Rough figures, taken from calculations and perturbed at random.

The Ev(InAs0.375P0.625) - Ev(InAs0.8125P0.1875) obtained with approximate HSE06 + spin-orbit coupling for the InAs1−xPx (x = 0.625)–InAs1−xPx (x = 0.1875) heterointerface (substrate: GaSb(001)) is -0.20 eV.
According to approximate HSE06, the migration barrier in the (0 0 1) plane for diffusion of interstitial copper in bulk 2H-Se2W (P63/mmc, no. 194, charge state +1) equals 0.34 eV.
With the approximate HSE06 functional, the Ev(In0.25Ga0.75As) - Ev(GaAs) for the interface of In0.25Ga0.75As on GaAs(001) works out to 0.01 eV.
The approximate HSE06 functional places the association energy (positive = bound) for C_Si^{×} + O_i′′ → (C_Si-O_i)′′ for C on Si's site next to interstitial O in alpha-quartz SiO2 (P3221) (remark: C_Si–O_i(-2) is lower with its parts further apart) at 0.0 eV.
Going by approximate r2SCAN, the minimum computed energy of the pair at 4.34 Å relative to the pair at its shortest separation (total charge +2) for F on O's site next to Hf on In's site in bixbyite In2O3 (Ia-3) should be -0.10 eV.
[approximate HSE06] The charge-state transition level (−1/+1) referenced to the VBM for the complex formed by a substitutional tin impurity and a fluorine interstitial defect (Sn_Si–F_i) in Si is 0.3 eV.
